Estimated by a model fitted to DFT

alpha-quartz SiO2 in P3221, C on O's site next to interstitial N by ML-predicted HSE06 => binding energy Eb (positive = bound) for neutral defects 3.53 eV